Crystal; Space group; Case; Theory; E_surf [J/m²]
Na9Li9Fe7P8O36; I-42m, tetragonal; (101) face; ML-r2SCAN+U; 0.74